Estimated by a model fitted to DFT

Interstitial As diffusion in 4H-SiC [No. 186] (singly positive) was studied in ML-HSE, where its migration barrier equals 2.37 eV.

Within ML-predicted r²SCAN, migration of the In_Si–Va_Si pair in diamond-cubic Si [No. 227] (doubly negative) is found to have a migration barrier of 1.65 eV.

Within ML-estimated HSE, Br migration by the interstitial mechanism in Sc2O3 [Ia-3] (bixbyite, charge -1) is found to have a migration barrier of 1.66 eV.

Within surrogate r²SCAN, interstitial S diffusion in ordered crystalline ZnGaInO4 [No. 10] (doubly negative) is found to have a migration barrier of 1.23 eV.

Within ML-r²SCAN, interstitial N diffusion in wurtzite ZnO [No. 186] (triply positive) is found to have a migration barrier of 1.33 eV.

Interstitial Mn diffusion in θ-Al2O3 [No. 12] (net charge +4) was studied in surrogate r²SCAN, where its migration barrier equals 1.63 eV.

Migration of the La_Y–Va_Y pair in rhombohedral YOF [No. 166] (triply negative) was studied in ML-r²SCAN, where its migration barrier equals 3.16 eV.

Mn migration by the interstitial mechanism in ZnTe [F-43m] (zinc-blende, charge 0) was studied in ML-predicted r²SCAN, where its migration barrier equals 0.45 eV.